Surrogate-model predictions for known or invented materials (not calculations):

(2 1 1)-oriented Ti₂VFe₅B₂ surface in #127
functional: ML-BEEF-vdW, on RPBE's structures
adsorption energy of H by BEEF-vdW: -0.90 eV

(0 0 1)-oriented Lu₄FeSe₇ surface in #12
functional: ML-RPBE
adsorption energy of C by RPBE: 4.01 eV

Zr4Rh2N in Fd-3m, (311) surface
functional: an ML model of the study of adsorption in HSE06+D4 (starting from r2SCAN's structures)
adsorption energy of CO by HSE06+D4: -3.22 eV

(2 0 3̄)-oriented La₂NiPN surface in #11
functional: ML-r2SCAN
adsorption energy of NH3 by r2SCAN: -0.91 eV